compound & symmetry & theory & remark & top optical phonon [cm⁻¹] \\
\hline
Ca2Mg4NiS7 & R-3m & ML-r2SCAN & without LO-TO splitting & 362 \\
InAlTeO₆ & P222₁, #17 & ML-r2SCAN+U & without LO-TO splitting & 810 \\
Cs₁₁Bi₂Sb₃Br₂O₁₅ & P4/nmm, #129 & ML-r2SCAN+rVV10 & without LO-TO splitting & 741 \\
GeBWO₅C & Cc, #9 & ML-r2SCANh & without LO-TO splitting & 1723 \\
CoBr2 & P42/nmc & ML-r2SCAN+U & without LO-TO splitting & 238 \\
CaMnB2O5 & P-1 & ML-r2SCAN+U & without LO-TO splitting & 1420 \\
Pb₃Hf₂S₇ & R3̄, #148 & ML-r2SCAN+rVV10 & without LO-TO splitting & 344 \\
Ca3SbN & P63/mmc & ML-r2SCAN+rVV10 & without LO-TO splitting & 566 \\
AgCuIn2Se4 & I-42m & ML-r2SCAN+rVV10 & without LO-TO splitting & 216 \\
Fe₂WO₆ & Cmc2₁, #36 & ML-r2SCAN+U & without LO-TO splitting & 942 \\
La5Nb4 & Pbca & ML-r2SCAN & without LO-TO splitting & 187 \\
Hg2MgTeSe2 & Cmc21 & ML-r2SCAN+rVV10 & without LO-TO splitting & 286 \\